Rough figures, taken from calculations and perturbed at random

Task: estimate the approximate hybrid DFT (HSE06) result for a substitutional C impurity at the O site adjacent to a substitutional C impurity at the O site in m-hafnium dioxide (remark: C_O–C_O(+4) has rearranged away from the named sites; a level of C_O–C_O may be missing).
Answer: (4+/2+) transition level above the valence band 2.16 eV

Task: estimate the approximate hybrid DFT (HSE06) result for a Si-site vacancy adjacent to the H interstitial in alpha-quartz silicon dioxide.
Answer: association energy (isolated defects minus complex) for V_{Si}⁻ + Hᵢ⁺ -> (V_{Si}-Hᵢ)⁰ 3.91 eV

Task: estimate the approximate DFT (r2SCAN) result for Clᵢ diffusion in In₂O₃ (indium sesquioxide) (space group #206) (bixbyite, charge state +1).
Answer: barrier to long-range migration in three dimensions 1.48 eV

Task: estimate the approximate hybrid DFT (HSE06) result for a substitutional In impurity at the Ga site adjacent to a substitutional Mn impurity at the Ga site in GaN (gallium(III) nitride).
Answer: (+/0) donor level above the valence band 1.04 eV